Surrogate-model predictions

SiC (F-43m), interstitial P with charge +1, 3C / surrogate HSE06 / migration energy: 2.02 eV
La2O3, mobile interstitial Bi with charge +5, hexagonal / ML-r2SCAN / migration barrier: 1.8 eV
monoclinic HfO2 (P21/c), one Li atom in an interstitial position paired with W substituting for Hf at nearest-neighbour distance / surrogate HSE06 / binding energy evaluated at mid-gap: -0.05 eV
2H-MoS2 (P63/mmc), Nb_Mo-V_Mo pair / ML-predicted HSE06 (remark: shallow levels aren't counted) / transition level below conduction band (-2/-3): 0.23 eV
α-Al2O3, single Hf atom replacing Al directly beside the Br-on-O substitution / surrogate HSE06 (remark: shallow levels aren't counted) / transition level above valence band (0/-1): 7.32 eV
w-AlN, Ag substituting for Al adjacent to the Cd-on-Al substitution / ML-predicted HSE06 / binding energy (positive if they attract) (Ag_Al(0) + Cd_Al(0) → Ag_Al–Cd_Al(0)): 0.33 eV
β-Ga2O3, complex of an As atom occupying a Ga site and a Cl interstitial / ML-estimated HSE06 / binding energy of the complex formed via As_Ga(+2) + Cl_i(0) → As_Ga–Cl_i(+2): 0.04 eV
rocksalt titanium nitride, vacancy-assisted diffusion of substitutional vanadium on N sites / surrogate r²SCAN / migration barrier: 3.53 eV
alpha-quartz SiO2 (P3221), Fe interstitial in the first coordination shell of S at a site normally held by O / surrogate HSE06 / binding energy for all-neutral constituents: 0.33 eV
zinc-blende CdTe, nearest-neighbor pair of Re substituting for Cd and F on the Te site / ML-predicted HSE06 (remark: shallow levels aren't counted) / 0/-1 level relative to the VBM: 1.49 eV
Hf0.5Zr0.5O2 in hafnia's polar orthorhombic form, with Hf and Zr in alternate (001) planes, Zr monovacancy directly beside the Zn_Hf substitutional defect / estimated HSE06 / pair binding energy at total charge -4: 0.06 eV
bixbyite In2O3 (Ia-3), B on In's site next to interstitial Ni / surrogate HSE06 (remark: shallow levels aren't counted) / thermodynamic charge transition level (+1/0) from the valence band: 2.43 eV
bulk 2H-WSe2, S atom occupying a Se site next to a Zn_W substitution / estimated HSE06 (remark: shallow levels aren't counted) / -2/-3 charge-state transition energy above the VBM: 1.21 eV
rutile TiO2, nearest-neighbor pair of a N_i interstitial and an extra, interstitial H atom / ML-predicted HSE06 (remark: shallow levels aren't counted) / ε(+4/+3) above the valence band maximum: 0.8 eV
SnO2 (P42/mnm), Fe_i(+3), rutile / ML-estimated HSE06 / migration barrier: 0.5 eV
zinc-blende GaAs (F-43m), nearest-neighbour configuration of Si occupying one As site and Zr substituting for Ga / surrogate HSE06 / binding energy for E_F pinned at mid-gap: 0.4 eV